Estimates, from a fitted model

For each compound: ML-estimated formation enthalpy [eV/atom]; ML-estimated volume per atom [Å³]
W3PuO8: -2.47 12.14
UMgSe4: -1.24 24.4
PaKSe3: -1.56 30.2
PbPuRb2Cl8: -1.98 31.3
PaS2: -1.95 21.6
PuZn13: -0.19 15.76
Y2.93Th0.07Fe5O12: -2.60 11.89
H4S10SiU2: -0.87 21.3
O6Sn2Th: -2.71 13.49
Lu4AcBrO7: -3.71 15.76
HoU3Sb7: -0.72 26.3
PuB2O5: -3.00 11.30
MgH8UO8: -1.71 9.73
Sn3Cd3U2Ca6O21: -2.71 13.37
Sb4U [Imma]: -0.36 27.4
USi10O20: -3.16 13.47